MoTaSe2S2 in P-6m2, #187, neutral S vacancy, sulfur-rich environment; ML-r2SCAN+rVV10; formation enthalpy 3.3 eV
Sn2BeN2 in P1, #1, neutral N vacancy, nitrogen-rich environment; ML-r2SCAN; formation enthalpy 2.1 eV
CrCsP2TeS6 in C2, #5, neutral S vacancy, sulfur-rich environment; ML-r2SCAN+rVV10; formation enthalpy 1.2 eV
In7PtBa2 in P-4m2, #115, neutral Ba vacancy, barium-rich environment; ML-r2SCAN; formation enthalpy 3.3 eV
UAl2O6 in P321, #150, neutral O vacancy, oxygen-rich environment; ML-r2SCAN+U; formation enthalpy 3.8 eV
C4H4O2Ge2 in P-1, #2, neutral H vacancy, hydrogen-rich environment; ML-r2SCAN+rVV10; formation enthalpy 2.0 eV
VGa2NiO6 in C2/c, #15, neutral O vacancy, oxygen-rich environment; ML-r2SCAN+U; formation enthalpy 4.3 eV
Pt2Ca2Si in Fdd2, #43, neutral Pt vacancy, platinum-rich environment; ML-r2SCAN; formation enthalpy 2.6 eV
In2GeO3 in P-1, #2, neutral O vacancy, oxygen-rich environment; ML-r2SCAN; formation enthalpy 3.8 eV
Au16InAl3Hf4 in Pmmm, #47, neutral Au vacancy, gold-rich environment; ML-r2SCAN; formation enthalpy 0.6 eV
Al3Pt5 in Pbam, #55, neutral Al vacancy, aluminum-rich environment; ML-r2SCAN; formation enthalpy 2.1 eV
MoTa3Ca3N8 in R-3m, #166, neutral N vacancy, nitrogen-rich environment; ML-r2SCAN; formation enthalpy 2.2 eV
Ga3LuO6 in Aea2, #41, neutral O vacancy, oxygen-rich environment; ML-r2SCAN; formation enthalpy 4.3 eV
Ti2O in P-3m1, #164, neutral Ti vacancy, titanium-rich environment; ML-r2SCAN; formation enthalpy 2.5 eV
HfSc2Sr3As6 in C2/m, #12, neutral As vacancy, arsenic-rich environment; ML-r2SCAN+rVV10; formation enthalpy 0.7 eV
Ru4Ga3LaO12 in Im-3, #204, neutral O vacancy, oxygen-rich environment; ML-r2SCAN; formation enthalpy 4.1 eV